Calculated results with some random noise added

[approximate HSE] GaP (F-43m), Sb migration by the interstitial mechanism, zinc-blende, charge -1: migration barrier for 3D diffusion = 1.7 eV
[approximate HSE] GeO2 (P3121, #152), interstitial vanadium diffusion, α-quartz, 2+ charge state, unpaired electrons: 3: migration energy along [0 0 1] = 0.11 eV
[approximate r²SCAN] Si (Fd-3m, #227), interstitial palladium diffusion, diamond-cubic, neutral charge state: migration barrier for 3D diffusion = 0.32 eV
[approximate r²SCAN] C (Fd-3m), Sn migration by the interstitial mechanism, diamond-cubic, charge +2 (remark: r2SCAN's barrier changed by -0.55 eV from the smaller supercell to the larger, so it may not be converged in the cell's size; In r2SCAN a form with the displaced host atom further from the guest, or the host further rearranged, lies up to 0.5 eV below the lowest compact form): migration barrier for 3D diffusion = 4.33 eV
[approximate r²SCAN] Cu (Fm-3m), Ge migration by the vacancy mechanism, fcc, on Cu's site, paired with a vacancy of Cu: migration barrier for 3D diffusion = 0.45 eV
[approximate HSE] ordered In0.5Ga0.5As (P-4m2, #115), diffusion of the Se_As-V_As complex, ordered zinc-blende, 2+ charge state (remark: The guest and the vacancy have formal charges of one sign, so they may repel, and be kept together only by the definition): E_mig within the (0 0 1) plane = 1.98 eV
[approximate HSE] AlN (P63mc, #186), diffusion of the Si_Al-V_Al complex, wurtzite, 2- charge state: E_mig within the (0 0 1) plane = 3.83 eV
[approximate r²SCAN] TiO2 (I41/amd), He migration by the interstitial mechanism, anatase, charge 0: migration barrier for 3D diffusion = 0.38 eV
[approximate r²SCAN] Al2O3 (C2/m), Be migration by the vacancy mechanism, θ-phase, on Al's site, paired with a vacancy of Al, charge -4 (remark: The guest and the vacancy have formal charges of one sign, so they may repel, and be kept together only by the definition): migration energy along [0 1 0] = 2.49 eV
[approximate HSE] SnO2 (P42/mnm, #136), interstitial calcium diffusion, rutile, 2+ charge state: migration energy along [0 0 1] = 0.2 eV
[approximate HSE] Sc2O3 (Ia-3, #206), interstitial zirconium diffusion, bixbyite, 4+ charge state: migration barrier for 3D diffusion = 2.41 eV
[approximate r²SCAN] GaAs (F-43m, #216), interstitial phosphorus diffusion, zinc-blende, 1- charge state: migration barrier for 3D diffusion = 0.93 eV
[approximate r²SCAN] CoSi2 (Fm-3m), Al migration by the vacancy mechanism, fluorite-type, on Co's site, paired with a vacancy of Co: migration barrier for 3D diffusion = 2.65 eV
[approximate HSE] HfO2 (Pca21, #29), diffusion of the Nb_Hf-V_Hf complex, polar orthorhombic, 3- charge state (remark: The r2SCAN search in the smaller supercell gave a path whose top lies 0.3 eV above this path's highest saddle in that same cell): migration energy along [0 0 1] = 2.39 eV
[approximate r²SCAN] GaN (P63mc, #186), interstitial zinc diffusion, wurtzite, 2+ charge state: E_mig within the (0 0 1) plane = 0.82 eV
[approximate r²SCAN] ordered Hf0.5Zr0.5O2 (Pc, #7), interstitial nitrogen diffusion, ordered ferroelectric, 3+ charge state: migration energy along [1 -1 0] = 0.68 eV
[approximate HSE] MoS2 (P63/mmc, #194), interstitial potassium diffusion, bulk 2H, 1+ charge state (remark: r2SCAN's barrier changed by -0.35 eV from the smaller supercell to the larger, so it may not be converged in the cell's size): E_mig within the (0 0 1) plane = 0.87 eV
[approximate r²SCAN] Ta (Im-3m, #229), diffusion of the Zn_Ta-V_Ta complex, bcc: migration barrier for 3D diffusion = 1.24 eV
[approximate r²SCAN] BN (P63/mmc), Be migration by the interstitial mechanism, hexagonal, charge +2: E_mig within the (0 0 1) plane = 0.3 eV
[approximate r²SCAN] ZnO (P63mc, #186), interstitial vanadium diffusion, wurtzite, 2+ charge state, unpaired electrons: 3 (remark: In r2SCAN a form with the displaced host atom further from the guest, or the host further rearranged, lies up to 0.2 eV below the lowest compact form; At the lowest form or the saddle a carrier is only weakly bound, and spreads over much of the supercell): E_mig within the (0 0 1) plane = 0.89 eV
[approximate r²SCAN] SiC (P63mc, #186), interstitial magnesium diffusion, 4H, 2+ charge state: E_mig within the (0 0 1) plane = 2.62 eV
[approximate r²SCAN] CdTe (F-43m, #216), diffusion of the Be_Cd-V_Cd complex, zinc-blende, 2- charge state (remark: The lowest form's or the saddle's largest moves, in the smaller cell and then in HSE06, add up to over 0.8 Å, so HSE06's value is less sure): migration barrier for 3D diffusion = 1.61 eV
[approximate r²SCAN] Pt (Fm-3m, #225), diffusion of the Zn_Pt-V_Pt complex, fcc: migration barrier for 3D diffusion = 1.44 eV